Calculated results with some random noise added

| Formula | Symmetry | System | Method | Remark | Result |
|---|---|---|---|---|---|
| 4H-SiC | P63mc | C–F complex (C_Si–F_C) | approximate HSE06 | - | (3+/2+) charge transition level above the VBM 0.63 eV |
| monoclinic HfO2 | P21/c | Al on Hf's site next to Zr on Hf's site | approximate HSE06 | the host may rearrange around Al_Hf–Zr_Hf(+1) | (+/0) charge transition level above the VBM 0.8 eV |
| sapphire (Al2O3) | - | C–Si complex (C_Al–Si_Al) | approximate HSE06 | - | (0/−) charge transition level above the VBM 6.28 eV |